ML-HSE06 hybrid DFT gives Nb on Mg's site in Ca23MgZr4O32 (Cmmm) (remark: further charges may be stable) a transition level above valence band (+1/0) of 4.41 eV.